Rough figures, taken from calculations and perturbed at random

When diffusion of the Ta$_{\mathrm{Hf}}$-v$_{\mathrm{Hf}}$ complex in monoclinic hafnia (P2$_1$/c) (monoclinic, -3 charge state) is calculated with approximate r2SCAN, the migration energy along [0 0 1] is 3.33 eV.
We ran approximate HSE06 on a defect pair of a missing oxygen atom and a hydrogen interstitial defect in monoclinic zirconium dioxide and found that its E$_b$ for v$_{\mathrm{O}}^{-1}$ + H$_{\mathrm{i}}^{-1}$ ⇌ (v$_{\mathrm{O}}$-H$_{\mathrm{i}}$)$^{-2}$ (energy cost of separating the pair) is 0.62 eV.
We ran approximate HSE06 on a defect pair of a gallium-for-aluminum substitution and a gallium-for-aluminum substitution in α-aluminum oxide (R$\bar{3}$c) (remark: some electrons of Ga_Al–Ga_Al(-2) may be the host's own; some electrons of Ga_Al(-2) may be the host's own) and found that its E$_b$ for Ga$_{\mathrm{Al}}^{-2}$ + Ga$_{\mathrm{Al}}^{0}$ ⇌ (Ga$_{\mathrm{Al}}$-Ga$_{\mathrm{Al}}$)$^{-2}$ (energy cost of separating the pair) is -0.1 eV.
When a defect pair of a fluorine-for-oxygen substitution and a magnesium-for-titanium substitution in rutile titania (P4$_2$/mnm) is calculated with approximate HSE06 (remark: sensitive to the host's soft mode), the E$_b$ for F$_{\mathrm{O}}^{+1}$ + Mg$_{\mathrm{Ti}}^{-2}$ ⇌ (F$_{\mathrm{O}}$-Mg$_{\mathrm{Ti}}$)$^{-1}$ (energy cost of separating the pair) is 0.33 eV.
When silicon diffusing interstitially in rhombohedral LAO (R$\bar{3}$c) (rhombohedral, +4 charge state) is calculated with approximate r2SCAN (remark: r2SCAN's barrier changed by +0.31 eV from the smaller supercell to the larger, so it may not be converged in the cell's size), the energy barrier for three-dimensional migration is 0.87 eV.
When a defect pair of a chlorine-for-carbon substitution and a missing carbon atom in 4H-silicon carbide (P6$_3$mc) is calculated with approximate HSE06 (remark: Cl_C–v_C(+1) has rearranged away from the named sites), the double donor level (+1/+2) above E$_v$ is 1.4 eV.
When a defect pair of a gallium substitutional and a nitrogen substitutional in silicon is calculated with approximate HSE06, the E$_b$ for E$_F$ at the CBM (energy cost of separating the pair) is 0.36 eV.
When Fe on Ga's site next to In on Ga's site in wurtzite GaN (P63mc) is calculated with approximate HSE06, the E$_b$ for Fe$_{\mathrm{Ga}}^{0}$ + In$_{\mathrm{Ga}}^{0}$ + h⁺ ⇌ (Fe$_{\mathrm{Ga}}$-In$_{\mathrm{Ga}}$)$^{+1}$ (energy cost of separating the pair) is 0.17 eV.